Please note that all values here are machine-learned estimates of the indicated method's results, not actual calculations or measurements. Some random noise has been added.

According to ML-estimated r2SCAN, the relaxed separation work for CuZn(110) on N-ended tungsten carbide-type TaN(0001) with S at a dose of 1.1e15 cm^-2 between them (remark: not checked against measurements) equals about 0.1 J/m2.
Note that the ML-estimated HSE06 incremental interstitial binding energy for an extra S atom between lattice sites bound to a single Se2V defect in silicon (remark: all defects neutral) is about 3.9 eV.
The short answer is that the ML-estimated r2SCAN+rVV10 relaxed interfacial work of separation for the interface between Ag(111) and Co2Si-type Ni2Si(210) containing 5.6 atoms of N per square nanometre (remark: this method has passed no lab check, and failed one on pairs that react) is about 1.47 J/m2.
The sequential binding energy (energy with which the preformed neutral cluster holds one further neutral interstitial) obtained with ML-estimated HSE06 for the defect in Si (Fd-3m) made by adding the Cl_i defect to the InV cluster is 3.38 eV.
The interface segregation energy for an extra Cr atom between lattice sites at the TaB2 (AlB2 type)/Si(111) interface (remark: an idealized interface), according to ML-estimated r2SCAN, is -1.9 eV.
The pair binding energy (energy of the isolated neutral defects minus that of the neutral pair) obtained with ML-estimated HSE06 for the first-neighbour pair formed by substitutional Au on the B site and the Zn-on-B substitution in bulk hexagonal BN is 1.4 eV.
For a defect pair in Sc2O3 with substitutional Nb on the Sc site next to the Ni_i defect, the ML-estimated HSE06 pair stabilization energy (energy saved by combining two neutral defects into a neutral complex) is 0.9 eV.
ML-estimated r2SCAN | an interface holding Cl at a dose of 7.9e14 cm^-2 between Cu(111) and B-ended ReB2(0001) (rhenium diboride structure) (remark: not checked against measurements) | impurity-modified work of separation | 0.17 J/m²
In this work, the dopant segregation energy (positive if the dopant prefers the semiconductor interior to every interface site) for interstitial Cl in the interfacial region of Ru/Si(110) (remark: an idealized interface) at the ML-estimated r2SCAN level is about -2.3 eV.
Turning to a single W interstitial at the amorphous AlO1.29N0.14/Si(001) interface (remark: an idealized interface; a learned potential made the glass), the ML-estimated r2SCAN best-site segregation energy (interface minus semiconductor interior) amounts to about -0.12 eV.
The ML-estimated HSE06 prediction for the defect-pair binding energy of C substituting for Si and the Fe_N substitutional defect on neighbouring sites in Si2N2O (remark: all defects neutral) is 2.5 eV.
Within ML-estimated r2SCAN, the interface segregation energy (lowest-energy interface site minus semiconductor bulk site) for interstitial Zr at the boundary between Si(001) and a film of YCu5 (remark: an idealized interface) comes to -2.6 eV.
If ML-estimated HSE06 is used for a defect pair in zinc-blende GaSb with a single Ag atom replacing Ga next to one Pt atom in an interstitial position (remark: all defects neutral), the resulting pair binding energy is 1.5 eV.
Based on ML-estimated r2SCAN, the segregation energy per atom (most stable interface position minus a position inside the semiconductor) for the Hf_i defect where Ti meets Si(001) (remark: an idealized interface) is estimated at about -3.58 eV.
According to ML-estimated HSE06, the attachment energy (one extra neutral interstitial joining a neutral cluster, positive if bound) for a single Mo interstitial added to the vacancy-dopant cluster TeV in germanium equals 2.5 eV.
As for an overlayer of Ru(0001) on Hf-ended aluminium diboride-type HfB2(0001) with N at an areal density of 11.8 nm^-2 at the buried interface (remark: this method has passed no lab check, and failed one on pairs that react), the relaxed interfacial work of separation with ML-estimated r2SCAN+rVV10 comes out at 2.0 J/m².
For the binding energy of Cl substituting for O as a nearest neighbour of an interstitial Au atom in α-Al2O3 (remark: all defects neutral), ML-estimated HSE06 yields 2.47 eV.
